{"formula": "OsCl3F", "sg": "Pmma", "xc": "ML-r2SCAN+rVV10", "conduction-band effective mass [m₀]": 5.4}
{"formula": "orthorhombic ZnLuRbSe3", "sg": "#63", "xc": "ML-r2SCAN+rVV10", "conduction-band effective mass [m₀]": 0.52}
{"formula": "monoclinic TlKRb2Cl4", "sg": "#10", "xc": "ML-r2SCAN+rVV10", "conduction-band effective mass [m₀]": 0.69}
{"formula": "monoclinic Rb6OCl4", "sg": "#6", "xc": "ML-r2SCAN+rVV10", "conduction-band effective mass [m₀]": 0.48}
{"formula": "triclinic Ca3Sr3GeTe3Se5", "sg": "#2", "xc": "ML-r2SCAN+rVV10", "conduction-band effective mass [m₀]": 0.53}
{"formula": "triclinic TiCsSe2S", "sg": "#2", "xc": "ML-r2SCAN", "conduction-band effective mass [m₀]": 2.34}
{"formula": "C12H14P4O4Zn", "sg": "Pm", "xc": "ML-r2SCAN+rVV10", "conduction-band effective mass [m₀]": 3.7}
{"formula": "monoclinic Cs2GeI2S", "sg": "#12", "xc": "ML-r2SCAN+rVV10", "conduction-band effective mass [m₀]": 0.82}
{"formula": "monoclinic NpInBa2S6", "sg": "#14", "xc": "ML-r2SCAN", "conduction-band effective mass [m₀]": 5.3}
{"formula": "rhombohedral H31C26BrN8", "sg": "#160", "xc": "ML-r2SCAN+rVV10", "conduction-band effective mass [m₀]": 8.2}
{"formula": "triclinic Si13H9FN4O4", "sg": "#2", "xc": "ML-r2SCAN+rVV10", "conduction-band effective mass [m₀]": 2.17}
{"formula": "monoclinic C10F8BrN3O4", "sg": "#4", "xc": "ML-r2SCAN+rVV10", "conduction-band effective mass [m₀]": 8.7}